Estimated by a model fitted to DFT

Compound & Functional & Work of separation [J/m²] \\
\hline
Co$_{2}$MnGa(100) [Fm$\bar{3}$m] on top of HfB$_{2}$(11$\bar{2}$0) [P6/mmm] & estimated r2SCAN+rVV10 & 4.85 \\
CuAu(110) [P4/mmm] on top of RhTe(10$\bar{1}$1) [P6$_{3}$/mmc] & estimated r2SCAN+rVV10 & 1.97 \\
Sb(0001) [R$\bar{3}$m] on top of TiAl$_{3}$(001) [I4/mmm] & estimated r2SCAN+rVV10 & 1.7 \\
TaS$_{2}$(0001) [P6$_{3}$/mmc] on top of Ti$_{2}$AlN(0001) [P6$_{3}$/mmc] & estimated r2SCAN+rVV10 & 3.26 \\